Machine-learning estimates, not calculations

Within ML-predicted HSE06, a nearest-neighbor pair of Ta substituting for Cd and Ag on the Cd site in zinc-blende CdTe is found to have a binding energy for all-neutral constituents of 1.65 eV.
Within ML-predicted HSE06, a vacancy on the Al sublattice in the first coordination shell of a single Al vacancy in θ-Al2O3 (remark: shallow levels aren't counted) is found to have a transition level for -5/-6 relative to the VBM of 3.34 eV.
Within surrogate HSE06, As on O's site next to a vacancy of In in bixbyite In2O3 is found to have an association energy for As_O(+5) + v_In(0) → As_O–v_In(+5) of 5.96 eV.
W on La's site next to W on La's site in hexagonal La2O3 (space group P-3m1) was studied in surrogate HSE06, where its binding energy (positive if they attract) (W_La(-2) + W_La(-2) → W_La–W_La(-4)) equals 1.25 eV.
A nearest-neighbor pair of substitutional Sn on the Cu sublattice and Sn in place of one Cu atom in Cu2O (space group Pn-3m) was studied in surrogate HSE06, where its charge-neutral pair binding energy equals 0.55 eV.
Within ML-estimated HSE06, a nearest-neighbor pair of a Zr atom occupying an Y site and B replacing an Y atom in bixbyite Y2O3 (remark: shallow levels aren't counted) is found to have a E_C − ε(-1/-2) of 0.21 eV.
Cl on interstitial sites [-1] in Si (diamond-cubic) was studied in ML-predicted r2SCAN, where its kinetic barrier to long-range diffusion equals 1.11 eV.
Within ML-r2SCAN, mobile interstitial K [+1] in CaF2 (space group Fm-3m) (fluorite-type) is found to have a migration energy of 2.22 eV.